# A fitted model's guesses for real and hypothetical materials (not calculations)

[ML-DFT-r2SCAN] Ba₅Ge₂N₆ (C2/c), at 300 K: median lifetime of heat-carrying phonons = 2.2 ps
[ML-DFT-r2SCAN] ScCuAl5O10 (Ibam), at 300 K: median lifetime of heat-carrying phonons = 9 ps
[ML-DFT-r2SCAN] Sr₆AcGa(BO₃)₆ (R-3), at 300 K: median lifetime of heat-carrying phonons = 6 ps
[ML-DFT-r2SCAN] La₆Ti₂O₅S₈ (P2₁/m), at 300 K: median lifetime of heat-carrying phonons = 10 ps
[ML-DFT-r2SCAN] SnGeSi2 (I-42d), at 300 K: median lifetime of heat-carrying phonons = 225 ps
[ML-DFT-r2SCAN] Sr₂ZrBi₃Au₃O₉ (P-31m), at 300 K: median lifetime of heat-carrying phonons = 10 ps
[ML-DFT-r2SCAN] SrMg₂P₂ (P-3m1), at 300 K: median lifetime of heat-carrying phonons = 13 ps
[ML-r2SCAN+U] lutetium manganite (Pnma), at 300 K: median lifetime of heat-carrying phonons = 9 ps
[ML-DFT-r2SCAN] CdPtF₆ (P-31c), at 300 K: median lifetime of heat-carrying phonons = 9 ps
[ML-DFT-r2SCAN] cadmium metaphosphate (P-31m), at 300 K: median lifetime of heat-carrying phonons = 6 ps
[ML-DFT-r2SCAN] Ho₆In₂PbSe₃O₇F₈ (Ibam), at 300 K: median lifetime of heat-carrying phonons = 5 ps
[ML-r2SCAN+rVV10] Ca₂PF (R-3m), at 300 K: median lifetime of heat-carrying phonons = 3.0 ps
[ML-r2SCAN+U] SrMnO₂ (P-42₁m), at 300 K: median lifetime of heat-carrying phonons = 8 ps
[ML-DFT-r2SCAN] Na₂PtP₂O₇ (C2/c), at 300 K: median lifetime of heat-carrying phonons = 8 ps
[ML-DFT-r2SCAN] tricalcium tungstate (R-3), at 300 K: median lifetime of heat-carrying phonons = 18 ps
[ML-r2SCAN+rVV10] PtSbPS₄ (P-1), at 300 K: median lifetime of heat-carrying phonons = 16 ps
[ML-DFT-r2SCAN] Eu₂Cu(SO₄)₂(TeO₃)₂ (P-1), at 300 K: median lifetime of heat-carrying phonons = 8 ps
[ML-DFT-r2SCAN] MgPdF₆ (P-31c), at 300 K: median lifetime of heat-carrying phonons = 11 ps
[ML-DFT-r2SCAN] PbLa2S4 (Cccm), at 300 K: median lifetime of heat-carrying phonons = 1.8 ps
[ML-r2SCAN+rVV10] SrFeGeWSe₇ (P-1), at 300 K: median lifetime of heat-carrying phonons = 5 ps
[ML-DFT-r2SCAN] yttrium nitride (Fm-3m), at 300 K: median lifetime of heat-carrying phonons = 9 ps
[ML-r2SCAN+U] gadolinium titanium tantalate (P312), at 300 K: median lifetime of heat-carrying phonons = 7 ps
[ML-r2SCAN+rVV10] NpP2O7 (Fddd), at 300 K: median lifetime of heat-carrying phonons = 12 ps
[ML-DFT-r2SCAN] NaSr₄Si₄N₈F (P4nc), at 300 K: median lifetime of heat-carrying phonons = 14 ps